Estimated by a model fitted to DFT

Formula & System & Method & Result \\
\hline
HfO2 & +1 state of the In interstitial, polar orthorhombic & ML-estimated r2SCAN & diffusion barrier 1.66 eV \\
4H-SiC & Be on the Si sublattice paired with the N_i defect at nearest-neighbour distance & surrogate HSE06 & complex binding energy with E_F at the valence band's top 3.29 eV \\